Crystal  Space group  System  Method  E_surf [J m-2]
CaLa5Po6  C2/m, No. 12  (131) surface  ML-r2SCAN+rVV10  0.53
Mg8TiAl16Ge7P32  I-42m  (102) surface  ML-r2SCAN+rVV10  1.12